None of the values below was calculated or measured; each is a machine-learned estimate of what the named method would yield. Some random noise has been added.

Surrogate HSE06 predicts the total neutral-cluster binding energy for a monovacancy with one In and one As substituted in its first shell in silicon to be 3.33 eV.
For Ti substituting for Hf immediately neighbouring Sn on the Hf sublattice in HfSiO4 (I41/amd), we find the surrogate HSE06 pair binding energy (neutral charge states, negative if unbound) to be 1.0 eV.
When substitutional Zr on the Ge site and Au at a site normally held by Ge in adjacent positions in the Ge lattice is treated with surrogate HSE06, the pair binding strength (energy by which the neutral pair lies below its separate neutral constituents) is about 1.0 eV.
Based on surrogate HSE06, the binding energy (neutral pair relative to its separate neutral parts, positive if bound) for a pair of adjacent defects in LaAlO3 (R-3c) comprising an extra Ru atom between lattice sites and the Nb_i defect is estimated at 1.17 eV.
Surrogate HSE06 neutral-pair binding energy for the Cu_Zn substitutional defect paired with one Pt atom in place of a host Zn atom at nearest-neighbour distance in ZnSe: 2.14 eV.
Based on surrogate HSE06, the incremental interstitial binding energy for germanium containing an extra Cu atom between lattice sites attached to a complex of one vacancy and two Bi on adjoining lattice sites (remark: all defects neutral) is estimated at 2.1 eV.
Surrogate r2SCAN minimum segregation energy (interface minus semiconductor interior, at the most favourable site) for interstitial Mn where TaB2 (AlB2 type) meets SiGe(110) (remark: an idealized interface): -2.17 eV.
Density functional theory with surrogate HSE06 puts the pair dissociation energy (energy needed to split the neutral pair into isolated neutral defects) for a defect pair in SiGe with the Ni-on-Si substitution next to one Au atom in an interstitial position at about 1.5 eV.
Surrogate HSE06 predicts the pair dissociation energy (energy needed to split the neutral pair into isolated neutral defects) for substitutional Sn next to the Zn_C substitutional defect in diamond to be 2.5 eV.
For reference, the surrogate r2SCAN+rVV10 impurity-modified work of separation for Rh(111) on wurtzite-type ZnO(10-10) with an amount of N equivalent to 0.19 ML trapped beneath the film (remark: this method failed a lab check: a work of adhesion's change between two substrates) is about 1.5 J/m².
Note that the surrogate r2SCAN+rVV10 relaxed work of separation (cost per unit area of detaching the film, with the impurity on the more favourable face) for Pb(001) in contact with C40-type TaSi2(11-21) across an interface containing F at 1.00 monolayer coverage (remark: this method has passed no lab check, and failed one on pairs that react) is about 0.8 J/m2.
Note on one Co atom in an interstitial position immediately neighbouring one N atom in place of a host O atom in InGaZnO4 (P2/m): pair dissociation energy (energy needed to split the neutral pair into isolated neutral defects) with surrogate HSE06 is about 2.61 eV.
Surrogate r2SCAN dopant segregation energy (positive if the dopant prefers the semiconductor interior to every interface site) for Ni3Si (Cu3Au type) on Ge(110) with a single N interstitial at the interface (remark: an idealized interface): about -1.42 eV.
